| Crystal | Space group | System | Functional | Remark | Result |
|---|---|---|---|---|---|
| amorphous Co33H22Si35B10 at 2.484 g/cm³ | - | - | ML-r2SCAN+rVV10 | a learned potential made the glass | formation energy 0.05 eV/atom |
| Sb3As5O12 | I-43m | - | ML-r2SCAN | - | bulk modulus 23.2 GPa |
| GeAsHfO4Cl | P21/c | - | ML-r2SCAN+rVV10 | - | shear modulus 28.0 GPa |
| RaCa4MgSi2S2O14 | C222 | (011) surface, from the bulk band edges | ML-HSE06 | - | ionization energy 6.23 eV |
| VCd8Li3S12 | P-4 | Li/V site exchange, charge: 0 | ML-r2SCAN | - | energy to exchange two nearby atoms 1.45 eV |
| Bi4Ge3O12 | I-43d | nickel substituting for bismuth (NiBi) | ML-r2SCAN with HSE06 band edges | further charges may be stable | transition level above valence band (0/-1) 1.39 eV |
| RhNaSe2 | P-3m1 | (10-12) slab | ML-r2SCAN | - | ionization energy 4.50 eV |
| Mn4N5 | I4/m | (121) surface | an ML model of the study of adsorption in HSE06 (starting from r2SCAN's structures) | - | adsorption energy of C by HSE06 3.08 eV |
| amorphous Al–Ge–Te–Se (3 at.% Al, 6 at.% Ge, 27 at.% Te and 64 at.% Se) | - | - | ML-r2SCAN+rVV10 | a learned potential made the glass | formation energy -0.01 eV/atom |
| MnCd24Hg7Te32 | P-43m | - | ML-r2SCAN+rVV10 | - | formation energy -0.43 eV/atom |
| AlAuSe2 | P-42m | - | ML-r2SCAN | - | predicted band gap 1.71 eV |
| AlCo2Fe2 | R-3m | (01-12) slab | ML-r2SCAN | - | adsorption energy of O by r2SCAN -0.95 eV |